Throughout this document, values are a machine-learned model's estimates of what the named functional would produce, not calculations or measurements. Some random noise has been added.

Within the ML-predicted r2SCAN approximation, the interfacial segregation energy for substitutional Bi at the interface between MnSi and SiGe(001) (remark: an idealized interface) takes the value -0.7 eV.
ML-predicted HSE06 interstitial detachment energy (cost of moving the added interstitial far from the cluster, all species neutral) for an interstitial Ta atom bound to a single S4V defect in silicon: 1.34 eV.
According to ML-predicted r2SCAN+rVV10, the relaxed separation energy per unit area for N-ended TaN(0001) (tungsten carbide structure) coated with Na(110), with an amount of F equivalent to 1.29 ML at the boundary (remark: this method has passed no lab check, and failed one on pairs that react) equals 2.5 J/m².
The predicted interface segregation energy (lowest-energy interface site minus semiconductor bulk site) for an extra S atom between lattice sites in the interfacial region of Y5Ge3 (Mn5Si3 type)/Si(001) (remark: an idealized interface), using ML-predicted r2SCAN, is -3.6 eV.
For the 1NN complex of the W_i defect with N occupying one Si site in silicon (remark: all defects neutral), ML-predicted HSE06 gives the pair binding energy as 2.1 eV.
When a single W atom replacing Si in the first coordination shell of Sb occupying one Si site in Si (Fd-3m) is treated with ML-predicted HSE06, the binding energy (neutral pair relative to its separate neutral parts, positive if bound) is 1.21 eV.
In this work, the binding energy (drop in energy from two distant neutral defects to one neutral pair) for the Mn interstitial adjacent to Au occupying one Ga site in β-Ga2O3 at the ML-predicted HSE06 level is 4.9 eV.
For an interface holding Al at an areal density of 7.0 nm^-2 between In(101) and rock salt-type NaF(001) (remark: not checked against measurements), ML-predicted r2SCAN gives the interfacial work of separation (both surfaces relaxed, impurity retained by the one that binds it more strongly) as 0.40 J/m².
Using ML-predicted r2SCAN, we find that the best-site segregation energy for an interface between IrSi and SiGe(001) containing interstitial C (remark: an idealized interface) is -2.9 eV.
As for Pt(001) on TiO2(100) (rutile structure) with Mn at a coverage of 1.10 ML between them (remark: this method failed a lab check: a work of adhesion's change between two substrates), the relaxed separation work (lower of the values for leaving the impurity on the film or on the substrate) with ML-predicted r2SCAN+rVV10 comes out at about 2.2 J/m².
Note that the ML-predicted HSE06 defect-pair binding energy (all species neutral, positive for attraction) for a defect pair in germanium with the Cl_i defect next to interstitial Ta is 0.42 eV.
In this work, the work of separation for W(110) deposited over a sheet density of 2.4e14 N atoms per cm² on B-ended aluminium diboride-type ScB2(11-21) (remark: not checked against measurements) at the ML-predicted r2SCAN level is 4.1 J/m2.
